Crystal & Functional & Remark & Result \\
\hline
Ga$_{0.6875}$In$_{0.3125}$P/Al$_{0.4375}$Ga$_{0.5625}$As$_{0.75}$Sb$_{0.25}$ heterostructure, strained to GaAs (001) & ML-HSE06 with spin–orbit coupling & this method failed a lab check & valence band offset ΔE$_v$ (positive if lower in Al$_{0.4375}$Ga$_{0.5625}$As$_{0.75}$Sb$_{0.25}$) -0.60 eV \\
Ga$_{0.125}$In$_{0.875}$As/In$_{0.125}$Al$_{0.8125}$Ga$_{0.0625}$As$_{0.625}$Sb$_{0.375}$ heterostructure, strained to Al$_{0.3125}$Ga$_{0.6875}$Sb (001) & ML-HSE06 with spin–orbit coupling & this method failed a lab check & valence band offset ΔE$_v$ (positive if lower in In$_{0.125}$Al$_{0.8125}$Ga$_{0.0625}$As$_{0.625}$Sb$_{0.375}$) -0.03 eV \\